Estimated by a model fitted to DFT

Task: estimate the ML-estimated HSE06 hybrid DFT result for a defect pair of an O-on-Si antisite and a Fe substitutional on Si (OSi–FeSi) in alpha-quartz SiO2 (remark: shallow levels aren't counted).
Answer: E(+1/+2) - E_VBM 0.24 eV

Task: estimate the ML-estimated HSE06 hybrid DFT result for C on O's site next to Nb on Ga's site in beta-Ga2O3 in C2/m (remark: shallow levels aren't counted).
Answer: E(0/+1) - E_VBM 2.6 eV

Q: What does surrogate HSE06 hybrid DFT give for a defect pair of a Zn substitutional on Be and a Ti substitutional on Be (ZnBe–TiBe) in bromellite (BeO) (remark: shallow levels aren't counted)?
A: The E(+1/+2) - E_VBM is 3.92 eV.

Q: What does ML-HSE06 hybrid DFT give for Be on Ga's site next to interstitial N in wurtzite GaN in P63mc (remark: shallow levels aren't counted)?
A: The E(-1/0) - E_VBM is 2.65 eV.

Q: What does ML-predicted HSE06 hybrid DFT give for a defect pair of a Na substitutional on Cu and a Ga substitutional on Cu (NaCu–GaCu) in cuprite Cu2O (remark: shallow levels aren't counted)?
A: The E(0/+1) - E_VBM is 1.33 eV.

Task: estimate the estimated HSE06 hybrid DFT result for Ni on Sc's site next to interstitial O in cubic Sc2O3 in Ia-3 (remark: shallow levels aren't counted).
Answer: E(0/+1) - E_VBM 1.14 eV

Q: What does estimated HSE06 hybrid DFT give for a defect pair of a K substitutional on Si and a Cd substitutional on Si (KSi–CdSi) in zincblende SiGe in F-43m, cubic (ordered mixed crystal) (remark: shallow levels aren't counted)?
A: The E(-1/0) - E_VBM is 0.31 eV.

Task: estimate the surrogate HSE06 hybrid DFT result for a defect pair of the In vacancy and a Lu substitutional on In (VIn–LuIn) in zincblende InP in F-43m, cubic (remark: shallow levels aren't counted).
Answer: E(-3/-2) - E_VBM 1.02 eV

Task: estimate the ML-estimated HSE06 hybrid DFT result for a defect pair of H in an interstitial position and Cr in an interstitial position (H(i)–Cr(i)) in MgO in Fm-3m, cubic (remark: shallow levels aren't counted).
Answer: E(-1/0) - E_VBM 5.88 eV

Task: estimate the ML-estimated HSE06 hybrid DFT result for a defect pair of the Zr vacancy and a La substitutional on Zr (VZr–LaZr) in monoclinic ZrO2 (remark: shallow levels aren't counted).
Answer: E(-3/-1) - E_VBM 2.13 eV

Q: What does estimated HSE06 hybrid DFT give for a defect pair of a Nb substitutional on Ti and a Cl substitutional on O (NbTi–ClO) in rutile (TiO2) (remark: shallow levels aren't counted)?
A: The E(+2/+4) - E_VBM is 0.41 eV.

Q: What does ML-predicted HSE06 hybrid DFT give for a defect pair of a Cl substitutional on N and an As substitutional on N (ClN–AsN) in h-BN in P63/mmc, hexagonal (remark: shallow levels aren't counted)?
A: The E(+1/+2) - E_VBM is 3.05 eV.

Q: What does ML-predicted HSE06 hybrid DFT give for a defect pair of Fe in an interstitial position and a La substitutional on Hf (Fe(i)–La(Hf)) in monoclinic HfO2 (remark: shallow levels aren't counted)?
A: The E(0/+1) - E_VBM is 2.61 eV.

Q: What does estimated HSE06 hybrid DFT give for a defect pair of an In substitutional on Sn and an Ag substitutional on Sn (InSn–AgSn) in rutile SnO2 (remark: shallow levels aren't counted)?
A: The E(-4/-3) - E_VBM is 2.55 eV.

Q: What does surrogate HSE06 hybrid DFT give for Cr on Si's site next to Zn on C's site in 3C-SiC in F-43m (remark: shallow levels aren't counted)?
A: The E(0/+1) - E_VBM is 0.53 eV.

Q: What does estimated HSE06 hybrid DFT give for a defect pair of Co in an interstitial position and Sb at a substitutional site (Co(i)–Sb(Si)) in c-Si (remark: shallow levels aren't counted)?
A: The E(+1/+2) - E_VBM is 0.74 eV.

Q: What does estimated HSE06 hybrid DFT give for a defect pair of a Ti substitutional on Ga and an O substitutional on Sb (TiGa–OSb) in zincblende GaSb in F-43m, cubic (remark: shallow levels aren't counted)?
A: The E(0/+2) - E_VBM is 0.06 eV.

Task: estimate the ML-estimated HSE06 hybrid DFT result for a defect pair of a F substitutional on S and a Cl substitutional on S (FS–ClS) in 2H-MoS2 (remark: shallow levels aren't counted).
Answer: E(0/+1) - E_VBM 0.62 eV

Q: What does ML-estimated HSE06 hybrid DFT give for Si on As's site next to W on Ga's site in zinc-blende GaAs in F-43m (remark: shallow levels aren't counted)?
A: The E(0/+1) - E_VBM is 0.75 eV.

Task: estimate the ML-estimated HSE06 hybrid DFT result for a defect pair of a Ti substitutional on Al and a Fe substitutional on Al (TiAl–FeAl) in α-Al2O3 (remark: shallow levels aren't counted).
Answer: E(-1/0) - E_VBM 4.55 eV

Task: estimate the estimated HSE06 hybrid DFT result for a defect pair of a P substitutional on Hf and a F substitutional on O (PHf–FO) in HfZrO4 in Pc, monoclinic (ordered mixed crystal) (remark: shallow levels aren't counted).
Answer: E(-4/-2) - E_VBM 5.16 eV

Q: What does ML-predicted HSE06 hybrid DFT give for Ge on Al's site next to interstitial vanadium (V, which isn't a vacancy) in wurtzite AlN in P63mc (remark: shallow levels aren't counted)?
A: The E(+2/+3) - E_VBM is 2.01 eV.

Task: estimate the ML-predicted HSE06 hybrid DFT result for Cd on Ge's site next to interstitial C in diamond-cubic Ge in Fd-3m (remark: shallow levels aren't counted).
Answer: E(-2/-1) - E_VBM 0.71 eV

Task: estimate the estimated HSE06 hybrid DFT result for a defect pair of Cr in an interstitial position and a Hf substitutional on La (Cr(i)–Hf(La)) in hexagonal La2O3 (remark: shallow levels aren't counted).
Answer: E(-1/0) - E_VBM 4.75 eV

Task: estimate the surrogate HSE06 hybrid DFT result for Cd on Ge's site next to K on Ge's site in α-quartz GeO2 in P3121 (remark: shallow levels aren't counted).
Answer: E(0/+1) - E_VBM 1.68 eV

Task: estimate the estimated HSE06 hybrid DFT result for a defect pair of a La substitutional on In and a C substitutional on O (LaIn–CO) in c-In2O3 (remark: shallow levels aren't counted).
Answer: E(+4/+6) - E_VBM 1.45 eV

Task: estimate the estimated HSE06 hybrid DFT result for a defect pair of Cu in an interstitial position and a Si substitutional on Y (Cu(i)–Si(Y)) in C-type Y2O3 (remark: shallow levels aren't counted).
Answer: E(-1/0) - E_VBM 4.89 eV

Task: estimate the estimated HSE06 hybrid DFT result for a defect pair of O in an interstitial position and an In substitutional on Si (O(i)–In(Si)) in β-Si3N4 (remark: shallow levels aren't counted).
Answer: E(-3/-1) - E_VBM 2.99 eV

Q: What does surrogate HSE06 hybrid DFT give for Zr on Zn's site next to interstitial O in InGaZnO4 in P2/m (an ordered alloy) (remark: shallow levels aren't counted)?
A: The E(0/+2) - E_VBM is 1.75 eV.

Task: estimate the ML-predicted HSE06 hybrid DFT result for a potassium dopant on a titanium site paired with a niobium dopant on a titanium site in tetragonal SrTiO3 in #140 (remark: shallow levels aren't counted).
Answer: E(0/+2) - E_VBM 0.84 eV